According to ML-DFT (r2SCAN), the (100) facet of Au5 Pd4 Rh2 [No. 64] has a work function of 5.18 eV. At the ML-DFT (r2SCAN) level, Sr2Ca3La3Co8Pd8 [P4mm] shows a bulk modulus of 67 GPa.